compound, space group, case, method, remark, result
Bi3Mn/Al2O3, -, -, ML-r²SCAN, a learned potential made the glass; this method failed a lab check, effective workfunction Φ_eff 4.37 eV
TaC, "Fm-3m, No. 225", -, ML-PBEsol + SOC, -, intrinsic resistivity at 300 K 14.9 μΩ cm
amorphous Ta-Ga-Al-O (cation ratio Ta:Ga:Al = 62:20:18), -, -, ML-r2SCAN+rVV10, a learned potential made the glass, energy of formation from the elements -2.88 eV per atom
"amorphous silicon-arsenic-sulfur (30 at.% Si, 25 at.% As and 45 at.% S)", -, -, an ML model of a learned potential, -, mass per unit volume 2.31 g/cm3
Sr6CaHfB6O18, "R-3, No. 148", I_{O}, ML-HSE, further charges may be stable, (0/+1) CTL above the VBM 4.70 eV
amorphous Si23.7Al12.7O57.9N5.7, -, -, ML-r2SCAN+rVV10, a learned potential made the glass, energy of formation from the elements -2.81 eV per atom
"amorphous iron-cobalt-boron (55 at.% Fe, 19 at.% Co and 26 at.% B)", -, -, ML-r²SCAN, a learned potential made the glass, density (d) 7.47 g/cm3
CaMg2N2, P-3m1, C on N's site, ML-r2SCAN with HSE06 band edges, further charges may be stable, (0/+1) CTL above the VBM 0.67 eV
H-terminated diamond(100)–Au5Sn interface, -, -, ML-r2SCAN with HSE06 band edges, this method failed a lab check, electron Schottky barrier 4.91 eV
Zr2Sc4AsIr4, "Pmm2, No. 25", -, ML-r²SCAN, -, formation energy from the elements -1.02 eV per atom
MoSeS, "P63mc, No. 186", H_{i}, ML-r2SCAN+rVV10 with HSE06 band edges, further charges may be stable, (−1/0) CTL above the VBM 1.24 eV
AgGaS2(110) covered by ZrS2(0001), -, -, ML-r2SCAN+rVV10 with HSE06 band edges, -, valence band lineup (film measured from the substrate) -0.41 eV